formula	theory	remark	separation work [J/m2]
film of lead(001) on Si-terminated trivanadium silicide (111) (A15 structure)	ML-r2SCAN+rVV10	this method failed a lab check	1.81